Properties predicted by machine learning for materials that may not exist.

Compound; Space group; Theory; Excess of the least direct gap over the band gap by DD-r2SCANH [eV]
tetragonal sodium aluminum oxide Na5AlO4; P4_2/nmc, #137; ML-DD-r2SCANH with spin-orbit coupling; 0.012
orthorhombic CdGaAsS; P222_1, #17; ML-DD-r2SCANH with spin-orbit coupling; 0.000
orthorhombic beryllium zinc phosphide BeZnP4; P2_12_12_1, #19; ML-DD-r2SCANH with spin-orbit coupling; 0.062
monoclinic PbO(OH)2; P2_1/c, #14; ML-DD-r2SCANH with spin-orbit coupling; 0.011
monoclinic ordered GeBr0.5Cl1.5; C2/m, #12; ML-DD-r2SCANH with spin-orbit coupling; 0.064
Cu4O(PO4)2; P-1; ML-DD-r2SCANH with spin-orbit coupling; 0.028
trigonal Zn3SeTe2; P3m1, #156; ML-DD-r2SCANH with spin-orbit coupling; 0.004
triclinic WSe4O5F20; P-1, #2; ML-DD-r2SCANH with spin-orbit coupling; 0.004
monoclinic barium silver plutonium selenide Ba2Ag2PuSe5; C2/m, #12; ML-DD-r2SCANH with spin-orbit coupling; 0.110
tetragonal ordered Ba0.25Sr0.75O2; I4/mmm, #139; ML-DD-r2SCANH with spin-orbit coupling; 0.024
orthorhombic ordered Rb0.5Cs0.5Ge3As3; Pmc2_1, #26; ML-DD-r2SCANH with spin-orbit coupling; 0.070
monoclinic cadmium scandium tantalum oxide Cd2ScTaO6; P2_1/c, #14; ML-DD-r2SCANH with spin-orbit coupling; 0.003
monoclinic Ba6Ca3Cd2Ge2N10; C2/c, #15; ML-DD-r2SCANH with spin-orbit coupling; 0.024
rhombohedral Li2BaCa2SiTe2; R-3m, #166; ML-DD-r2SCANH with spin-orbit coupling; 0.538
tetragonal Ca2GeSe4; I-4, #82; ML-DD-r2SCANH with spin-orbit coupling; 0.017
Sc2Ge2O7; Fd-3m; ML-DD-r2SCANH with spin-orbit coupling; 0.142
La6Sc5Al5O24; Ia-3d; ML-DD-r2SCANH with spin-orbit coupling; 0.000
monoclinic radium lanthanum bromide RaLaBr5; C2/c, #15; ML-DD-r2SCANH with spin-orbit coupling; 0.032
orthorhombic Sr2SiSe3O12; Iba2, #45; ML-DD-r2SCANH with spin-orbit coupling; 0.053
monoclinic Si3AsP2; C2/m, #12; ML-DD-r2SCANH with spin-orbit coupling; 0.243
HgTl4P4S; R-3m; ML-DD-r2SCANH with spin-orbit coupling; 0.067
Tl3BiTe3P2S6; P21/c; ML-DD-r2SCANH with spin-orbit coupling; 0.056
tetragonal lithium zinc titanium sulfide Li2ZnTiS4; I-4, #82; ML-DD-r2SCANH with spin-orbit coupling; 0.178
tetragonal yttrium bismuth oxide Y3BiO6; I4_1/acd, #142; ML-DD-r2SCANH with spin-orbit coupling; 0.030